Q: What does ML-r²SCAN and r²SCAN+rVV10 give for triclinic SrSn$_2$Cl$_6$ (#2)?
A: The electronic permittivity is 3.9.

Q: What does ML-r²SCAN give for orthorhombic AgMg$_2$GaS$_4$ (#31)?
A: The electronic permittivity by r2SCAN is 4.7.

Q: What does ML-HSE give for rhombohedral Sn$_2$NbAsP$_6$O$_{24}$ (#146)?
A: The electronic permittivity is 2.8.

Q: What does ML-r²SCAN give for SrHfN2 (P4/nmm)?
A: The electronic permittivity by r2SCAN is 6.0.